Provenance: each value below was estimated by a machine-learned model emulating the named method, and none was calculated or measured. Some random noise has been added.

The ML-HSE06 defect binding energy (pair and separate parts all uncharged, positive means bound) for the Pd_i defect and an extra Na atom between lattice sites on neighbouring sites in BN (F-43m) is about 4.20 eV.
What does ML-HSE06 give for the complex binding energy (sum of the two neutral formation energies minus that of the neutral pair) of Cd substituting for Ca paired with Te on the F sublattice at nearest-neighbour distance in CaF2? 0.7 eV.
The ML-HSE06 value of the incremental interstitial binding energy for Na at an interstitial site trapped by a vacancy decorated with four S on adjacent substitutional sites in Ge (remark: all defects neutral) is about 1.9 eV.
For the Pt(111)/La-ended X1 oxyorthosilicate-type La2SiO5(010) interface with B at 0.60 monolayer coverage (remark: not checked against measurements), the relaxed film-substrate work of separation expected from ML-r2SCAN is 1.7 J/m².
Method: ML-HSE06; property: defect binding energy (pair and separate parts all uncharged, positive means bound); structure: F on the O sublattice in the first coordination shell of substitutional Bi on the O site in Al2O3 (R-3c); value: 3.9 eV.
When an interface between NiSi (MnP type) and Ge(111) containing C at an interstitial site (remark: an idealized interface) is treated with ML-r2SCAN, the dopant segregation energy is about -1.57 eV.
For the first-neighbour pair formed by W at a site normally held by Ge and interstitial S in SiGe (remark: all defects neutral), ML-HSE06 gives the pairwise binding energy as about 1.80 eV.
The relaxed interfacial work of separation that ML-r2SCAN assigns to the Ru(0001)/Pd-ended delafossite-type PdCoO2(0001) interface with Cl at 1/4 monolayer coverage (remark: not checked against measurements) is 1.2 J/m2.
ML-HSE06 pairwise binding energy for an empty Se lattice site adjacent to one Li atom in place of a host W atom in bulk 2H-WSe2 (remark: all defects neutral): about 1.4 eV.
Entry for the Zn-on-Al substitution and Hf substituting for Al in adjacent positions in the θ-Al2O3 lattice: ML-HSE06 neutral-pair binding energy = 5.4 eV.
ML-r2SCAN | a single P atom replacing Si in the interfacial region of WGe2/Si(110) (remark: an idealized interface) | segregation energy (final minus initial energy as the dopant leaves the semiconductor interior for the best interface site) | about -0.9 eV
With ML-r2SCAN, the interface segregation energy (lowest-energy interface site minus semiconductor bulk site) for one Cu atom in an interstitial position at the junction of Sb and Si(111) (remark: an idealized interface) is -1.4 eV.
